Learned estimates of DFT results for real and hypothetical materials (not first-principles results).

bilayer PbS by ML-r2SCAN+rVV10 (remark: this method failed a lab check) -> work of separation W_sep 0.388 J/m^2